1. interface between Al(001) and corundum-structured In₂O₃(0001): ML-r2SCAN+rVV10 (remark: this method failed a lab check) work of separation (WoS) 1.71 J/m^2
2. interface between Pb(111) and IrO₂(110): ML-r2SCAN+rVV10 (remark: this method failed a lab check) work of separation (WoS) 1.94 J/m^2
3. Sn(100) on C-ended Ti3AlC(001) (antiperovskite structure): ML-r2SCAN+rVV10 (remark: this method failed a lab check) work of separation (WoS) 1.85 J/m^2
4. interface between Na(110) and YF₃(001): ML-r2SCAN+rVV10 (remark: this method failed a lab check) work of separation (WoS) 0.57 J/m^2
5. interface between Ni(001) and ZnTiO₃(101̄4): ML-r2SCAN+rVV10 (remark: this method failed a lab check) work of separation (WoS) 1.70 J/m^2
6. interface between CuZn(110) and Li-terminated LiAlO₂(101): ML-r2SCAN+rVV10 (remark: this method failed a lab check) work of separation (WoS) 0.62 J/m^2
7. interface between Ce(001) and diamond-structured C(111): ML-r2SCAN+rVV10 (remark: this method failed a lab check) work of separation (WoS) 2.38 J/m^2
8. interface between Sr(111) and K-terminated KMgF₃(001): ML-r2SCAN+rVV10 (remark: this method failed a lab check) work of separation (WoS) 0.27 J/m^2
9. interface between Pd(111) and HfN(001): ML-r2SCAN+rVV10 (remark: this method failed a lab check) work of separation (WoS) 4.10 J/m^2
10. interface between Cd(0001) and Ta₂B(101): ML-r2SCAN+rVV10 (remark: this method failed a lab check) work of separation (WoS) 2.63 J/m^2
11. interface between Nb(110) and TaC(001): ML-r2SCAN+rVV10 (remark: this method failed a lab check) work of separation (WoS) 3.67 J/m^2
12. interface between CuAu(101) and LaInO₃(001): ML-r2SCAN+rVV10 (remark: this method failed a lab check) work of separation (WoS) 1.24 J/m^2
13. Rh(001) on WSi2(110) (molybdenum disilicide structure): ML-r2SCAN+rVV10 (remark: this method failed a lab check) work of separation (WoS) 5.40 J/m^2
14. Pb(111) on VSi-ended V3Si(001) (A15 structure): ML-r2SCAN+rVV10 (remark: this method failed a lab check) work of separation (WoS) 2.02 J/m^2
15. interface between Li(110) and RuB₂(110): ML-r2SCAN+rVV10 (remark: this method failed a lab check) work of separation (WoS) 2.80 J/m^2
16. interface between Co(0001) and CeO₂(110): ML-r2SCAN+rVV10 (remark: this method failed a lab check) work of separation (WoS) 1.74 J/m^2
17. interface between Zr(0001) and NiGe(210): ML-r2SCAN+rVV10 (remark: this method failed a lab check) work of separation (WoS) 3.57 J/m^2
18. interface between Cd(0001) and VB(111): ML-r2SCAN+rVV10 (remark: this method failed a lab check) work of separation (WoS) 1.92 J/m^2
19. interface between Rh(111) and TiSi-terminated Ti₅Si₃(0001): ML-r2SCAN+rVV10 (remark: this method failed a lab check) work of separation (WoS) 5.13 J/m^2
20. interface between Mg(0001) and Mg₂SiO₄(100): ML-r2SCAN+rVV10 (remark: this method failed a lab check) work of separation (WoS) 0.78 J/m^2
21. TiAl(101) on Pt2Si(100) (ThH2 structure): ML-r2SCAN+rVV10 (remark: this method failed a lab check) work of separation (WoS) 3.82 J/m^2
22. interface between Tl(0001) and Si-terminated Mo₅Si₃(110): ML-r2SCAN+rVV10 (remark: this method failed a lab check) work of separation (WoS) 1.24 J/m^2
23. interface between Au(001) and AlF₃(101̄0): ML-r2SCAN+rVV10 (remark: this method failed a lab check) work of separation (WoS) 0.21 J/m^2
24. Pb(111) on NiSi(011) (MnP structure): ML-r2SCAN+rVV10 (remark: this method failed a lab check) work of separation (WoS) 1.43 J/m^2